Neural-network predictions for real and hypothetical materials.

formula & symmetry & method & result \\
\hline
Sc4ZrCo5 & P4/mmm & ML-DFT-r2SCAN & cohesive energy 4.86 eV/atom \\
cubic La$_{3}$Ir$_{5}$O$_{12}$ (lanthanum iridium oxide) & I$\bar{4}$3m & ML-DFT-HSE06 & predicted least direct gap with spin-orbit coupling 1.69 eV \\